Learned estimates of DFT results for possibly hypothetical materials (not calculations)

ML-hybrid DFT (HSE06) run on Sr2Pb2Ti3O10 (space group Fmm2, No. 42) finished: electronic dielectric constant = 5.2
ML-DFT (r2SCAN) run on Ba5Te4Se (space group P2_1, No. 4) finished: electronic part of the relative permittivity at the r²SCAN level = 5.3
ML-DFT (r2SCAN) run on CsK3Bi2O5 (space group Cm, No. 8) finished: electronic part of the relative permittivity at the r²SCAN level = 3.2
ML-DFT (r2SCAN) run on CaZnPtO4 (space group P4122) finished: electronic part of the relative permittivity at the r²SCAN level = 5.1
ML-DFT (r2SCAN) run on Ag2YInO4 (space group P-3m1) finished: electronic dielectric constant = 4.9
ML-r2SCAN+rVV10 and HSE06 run on CuNb2F12 (space group P-6m2, No. 187) finished: electronic dielectric constant = 2.3
ML-r2SCAN and r2SCAN+rVV10 run on BiGaSe3 (space group Cmc2_1, No. 36) finished: electronic dielectric constant = 9
ML-hybrid DFT (HSE06) run on NaLi3Cu2F8 (space group P2_1/c, No. 14) finished: electronic dielectric constant = 2.1
ML-DFT (r2SCAN) run on CaSn3O4 (space group P-62c, No. 190) finished: electronic part of the relative permittivity at the r²SCAN level = 6.0
ML-hybrid DFT (HSE06) run on Mn8NbV2Si15O44 (space group P-1, No. 2) finished: electronic dielectric constant = 3.2
ML-DFT (r2SCAN) run on Ga2GeO4F2 (space group Pnma, No. 62) finished: electronic dielectric constant = 3.1
ML-r2SCAN and r2SCAN+rVV10 run on K4CdBr6 (space group R-3c, No. 167) finished: electronic dielectric constant = 2.9